Surrogate-model predictions

{"formula": "AsGa", "case": "diffusion of interstitial S, 2- charge state", "xc": "surrogate r2SCAN meta-GGA", "migration barrier [eV]": 1.02}
{"formula": "Si", "case": "(B_Si–N_i) defect complex", "xc": "estimated HSE06 hybrid DFT", "pair binding energy (neutral pair from neutral constituents, positive = bound) [eV]": 1.73}
{"formula": "4H-CSi", "case": "(B_C–S_Si) defect complex", "xc": "ML-estimated HSE06 hybrid DFT", "pair binding energy (Fermi energy at the conduction band edge, positive = bound) [eV]": 1}
{"formula": "zinc-blende GaP", "sg": "F-43m", "case": "Ba on Ga's site next to interstitial F", "xc": "ML-predicted HSE06 hybrid DFT", "remark": "shallow levels aren't counted", "(+2/+1) level's depth below the conduction band minimum [eV]": 2.23}
{"formula": "rutile GeO2", "case": "(Ga_O–K_Ge) defect complex", "xc": "ML-HSE06 hybrid DFT", "remark": "shallow levels aren't counted", "(+2/+1) level relative to the valence band maximum [eV]": 1.98}
{"formula": "wurtzite AlN", "sg": "P63mc", "case": "Mn on Al's site next to Si on N's site", "xc": "ML-estimated HSE06 hybrid DFT", "pair binding energy (Mn_Al^{+1} + Si_N^{+1} -> (Mn_Al–Si_N)^{+2}, positive = bound) [eV]": 1.72}
{"formula": "2H-MoS2", "case": "(F_S–Zn_Mo) defect complex", "xc": "ML-HSE06 hybrid DFT", "pair binding energy (F_S^{0} + Zn_Mo^{-2} -> (F_S–Zn_Mo)^{-2}, positive = bound) [eV]": 1.57}
{"formula": "alpha-quartz SiO2", "sg": "P3221", "case": "F on O's site next to interstitial Cu", "xc": "ML-estimated HSE06 hybrid DFT", "remark": "shallow levels aren't counted", "(+2/0) level relative to the valence band maximum [eV]": 3.35}